Approximate values from a learned model

1. Y4SnOS6 in P6_3mc: ML-r2SCAN and PBEsol+U high-frequency dielectric constant 8
2. BaAu4Ti4O15 in P-3c1: ML-r2SCAN meta-GGA high-frequency dielectric constant 7.2
3. MnGe2F6 in C2/c: ML-r2SCAN+U and HSE06 high-frequency dielectric constant 2.5
4. AgZn2GaTe4 in I-42m: ML-r2SCAN and r2SCAN+rVV10 high-frequency dielectric constant 9
5. YbAl4RuO10 in P2_1: ML-HSE06 hybrid DFT high-frequency dielectric constant 4.3
6. PtMgO2 in Pmn2_1: ML-r2SCAN and r2SCAN+rVV10 high-frequency dielectric constant 6.8
7. Rb2Pd(PbO2)2Cl2 in Cmce: ML-HSE06 hybrid DFT high-frequency dielectric constant 3.7
8. Ag2CuLaF7 in Imm2: ML-HSE06 hybrid DFT high-frequency dielectric constant 2.6
9. CaHgO2 in Pnma: ML-r2SCAN meta-GGA high-frequency dielectric constant 4.5
10. Li2ThMoO6 in R3: ML-HSE06, on the structure from r2SCAN+U HSE06 electronic dielectric constant 4.4
11. Li5Mn7O16 in R3: ML-r2SCAN+U and HSE06 high-frequency dielectric constant 5.2
12. La2FeMoO6 in P2_1/c: ML-HSE06 hybrid DFT high-frequency dielectric constant 5.8
13. Sc5BeZnBPN9 in C2/m: ML-r2SCAN meta-GGA electronic part of the relative permittivity at the r²SCAN level 7.1
14. Na2BaW2O8 in R-3: ML-HSE06 hybrid DFT high-frequency dielectric constant 2.8
15. CsNbTe2 in P6_3/mmc: ML-HSE06 hybrid DFT high-frequency dielectric constant 12
16. Ba3Ge9W4N22 in P-4m2: ML-r2SCAN and HSE06 high-frequency dielectric constant 5.2
17. Sr7Mg5Th8O28 in P1: ML-r2SCAN meta-GGA high-frequency dielectric constant 4.0
18. SrMg16Te3Se14 in Pmna: ML-r2SCAN meta-GGA electronic part of the relative permittivity at the r²SCAN level 4.9
19. Sr3PO6 in P1: ML-r2SCAN and HSE06 high-frequency dielectric constant 3.0
20. Al(OH)2Br·2H2O in C2/c: ML-r2SCAN and r2SCAN+rVV10 high-frequency dielectric constant 2.4
21. LiIn2Br3 in Pnma: ML-r2SCAN and r2SCAN+rVV10 high-frequency dielectric constant 5.2
22. Ba2Zn3Pb4F18 in P2_1/c: ML-r2SCAN meta-GGA high-frequency dielectric constant 2.9
23. MnSb2F8 in P-1: ML-HSE06 hybrid DFT high-frequency dielectric constant 2.6
24. Cd7Ga2Te4Se3S3 in Cmmm: ML-r2SCANh high-frequency dielectric constant 6.5
25. BaMn(PO4)ClF in P2_1/c: ML-HSE06 hybrid DFT high-frequency dielectric constant 3.1
26. Sn2IF3 in C2221: ML-HSE06 hybrid DFT high-frequency dielectric constant 4.3
27. Cu2InBS4 in Fmm2: ML-r2SCANh high-frequency dielectric constant 7.0
28. Ca2Y3Sc6HgN11 in P2: ML-r2SCAN meta-GGA high-frequency dielectric constant 9
29. Ca3Ti2O7 in I4/mmm: ML-r2SCAN meta-GGA electronic part of the relative permittivity at the r²SCAN level 5.0
30. Be13C5N2 in Cm: ML-GGA-PBEsol high-frequency dielectric constant 7.0
31. NiMoO4 in C2/m: ML-HSE06 hybrid DFT high-frequency dielectric constant 4.2
32. MgCd3Br8 in R-3m: ML-r2SCAN and r2SCAN+rVV10 high-frequency dielectric constant 3.7